Surrogate-model predictions

[estimated HSE06] HfZrO4 (HZO) (#7), pair made of Fe in an interstitial position and a Ba substitutional on Hf (Fe_{i}–Ba_{Hf}), an ordered alloy: pairing energy for Ba_{Hf} (q = -2) + Fe_{i} (q = 0) ⇌ (Ba_{Hf}-Fe_{i}) (q = -2) (positive means attraction) = 0.38 eV
[surrogate HSE06] 4H-silicon carbide, pair made of Cu in an interstitial position and a S substitutional on Si (Cu_{i}–S_{Si}): pairing energy for S_{Si} (q = 0) + Cu_{i} (q = -1) ⇌ (S_{Si}-Cu_{i}) (q = -1) (positive means attraction) = 1.22 eV
[ML-estimated HSE06] θ-alumina (#12), N diffusing interstitially, q = +3: migration barrier = 1.35 eV
[ML-estimated HSE06] InGaZnO4 (IGZO) (#10), pair made of a Ti substitutional on Ga and an As substitutional on Zn (Ti_{Ga}–As_{Zn}), an ordered alloy: pairing energy for n-type limit, EF = Ec (positive means attraction) = -0.2 eV
[ML-predicted HSE06] zinc-blende SiGe, pair made of a N substitutional on Ge and a F substitutional on Ge (N_{Ge}–F_{Ge}), an ordered alloy (remark: shallow levels aren't counted): transition level ε(0/-1) measured from the VBM = 1 eV
[ML-predicted r²SCAN] zinc-blende gallium antimonide (#216), Br diffusing interstitially, q = -1: migration barrier = 1 eV
[ML-predicted HSE06] 2H-molybdenum disulfide, pair made of Na in an interstitial position and Na in an interstitial position (Na_{i}–Na_{i}): pairing energy for neutral defects (positive means attraction) = -0.37 eV
[surrogate HSE06] ZB indium phosphide, pair made of a Zn substitutional on In and a Ti substitutional on In (Zn_{In}–Ti_{In}): pairing energy for Ti_{In} (q = +1) + Zn_{In} (q = -1) ⇌ (Ti_{In}-Zn_{In}) (q = 0) (positive means attraction) = 0.31 eV
[surrogate HSE06] MgO (Fm-3m), B on Mg's site next to Zn on Mg's site: pairing energy for neutral defects (positive means attraction) = 0.82 eV
[surrogate r²SCAN] ZrO2 (P42/nmc), Ag migration by the interstitial mechanism, tetragonal, charge +2: migration barrier = 1.95 eV
[ML-estimated HSE06] zinc-blende boron arsenide, pair made of a vacant B site and a Mo substitutional on B (Va_{B}–Mo_{B}) (remark: shallow levels aren't counted): transition level ε(-1/-2) measured from the VBM = 1.61 eV
[estimated HSE06] beta-Ga2O3 (C2/m), Na on Ga's site next to Ta on Ga's site: pairing energy for Na_{Ga} (q = -2) + Ta_{Ga} (q = +2) ⇌ (Na_{Ga}-Ta_{Ga}) (q = 0) (positive means attraction) = 1.88 eV
[ML-HSE06] polar orthorhombic hafnium oxide (#29), diffusion of the Te_{O}-Va_{O} complex, q = 0: migration barrier = 3.35 eV
[ML-predicted HSE06] Cu2O (cuprous oxide) (#224), pair made of a Na substitutional on Cu and an As substitutional on O (Na_{Cu}–As_{O}): pairing energy for As_{O} (q = 0) + Na_{Cu} (q = 0) ⇌ (As_{O}-Na_{Cu}) (q = 0) (positive means attraction) = 0.03 eV
[ML-estimated HSE06] HfSiO4 (I41/amd), W on Hf's site next to Y on Hf's site (remark: shallow levels aren't counted): transition level ε(-3/-4) measured from the VBM = 6.75 eV
[estimated HSE06] wurtzite AlN (P63mc), W on Al's site next to Zn on Al's site: pairing energy for EF = Ev + Eg/2 (positive means attraction) = 0.8 eV
[ML-estimated r²SCAN] wurtzite gallium nitride (#186), Cd diffusing interstitially, q = +2: migration barrier = 0.98 eV
[ML-HSE06] tetragonal rutile tin dioxide, pair made of F in an interstitial position and a N substitutional on O (F_{i}–N_{O}): pairing energy for N_{O} (q = +4) + F_{i} (q = 0) ⇌ (N_{O}-F_{i}) (q = +4) (positive means attraction) = 1.84 eV
[ML-estimated HSE06] α-quartz silica, pair made of N in an interstitial position and Fe in an interstitial position (N_{i}–Fe_{i}): pairing energy for Fe_{i} (q = +1) + N_{i} (q = -1) ⇌ (Fe_{i}-N_{i}) (q = 0) (positive means attraction) = 2.38 eV
[ML-predicted HSE06] silicon-I, pair made of Fe in an interstitial position and substitutional O (Fe_{i}–O_{Si}): pairing energy for O_{Si} (q = 0) + Fe_{i} (q = 0) ⇌ (O_{Si}-Fe_{i}) (q = 0) (positive means attraction) = 1.6 eV
[surrogate HSE06] zinc-blende gallium phosphide, pair made of H in an interstitial position and an In substitutional on Ga (H_{i}–In_{Ga}) (remark: shallow levels aren't counted): transition level ε(+1/-1) measured from the VBM = 1.29 eV
[ML-r²SCAN] diamond-cubic carbon (#227), diffusion of the H_{C}-Va_{C} complex, q = +1: migration barrier = 3.45 eV
[ML-HSE06] bromellite (beryllium oxide), pair made of F in an interstitial position and a Cu substitutional on Be (F_{i}–Cu_{Be}) (remark: shallow levels aren't counted): transition level ε(+1/0) measured from the VBM = 1.03 eV
[estimated r²SCAN] Ge (Fd-3m), Te migration by the interstitial mechanism, diamond-cubic, charge +2: migration barrier = 1.49 eV
[surrogate HSE06] rhombohedral LaAlO3 (R-3c), Ti on La's site next to Zn on La's site: pairing energy for neutral defects (positive means attraction) = 3.05 eV
[estimated HSE06] 2H-tungsten diselenide, pair made of a Ta substitutional on W and an Ag substitutional on W (Ta_{W}–Ag_{W}): pairing energy for n-type limit, EF = Ec (positive means attraction) = -0.83 eV
[surrogate HSE06] zinc-blende gallium arsenide, pair made of a Zn substitutional on Ga and a Mn substitutional on Ga (Zn_{Ga}–Mn_{Ga}) (remark: shallow levels aren't counted): transition level ε(-1/-2) measured from the VBM = 0.67 eV
[ML-r²SCAN] ZnSe (F-43m), Fe migration by the interstitial mechanism, zinc-blende, charge +2: migration barrier = 0.6 eV
[ML-estimated HSE06] tetragonal strontium titanate, pair made of a Zn substitutional on Ti and a Ca substitutional on Sr (Zn_{Ti}–Ca_{Sr}) (remark: shallow levels aren't counted): transition level ε(+1/0) measured from the VBM = 0.42 eV
[surrogate HSE06] anatase titanium dioxide, pair made of N in an interstitial position and a Na substitutional on Ti (N_{i}–Na_{Ti}): pairing energy for Na_{Ti} (q = -3) + N_{i} (q = +1) ⇌ (Na_{Ti}-N_{i}) (q = -2) (positive means attraction) = 0.84 eV
[ML-HSE06] fluorite calcium fluoride, pair made of a Na substitutional on Ca and an I substitutional on F (Na_{Ca}–I_{F}): pairing energy for neutral defects (positive means attraction) = 2.65 eV
[ML-estimated HSE06] hexagonal La2O3 (P-3m1), F on O's site next to Mo on La's site (remark: shallow levels aren't counted): transition level ε(+2/+1) measured from the VBM = 3.74 eV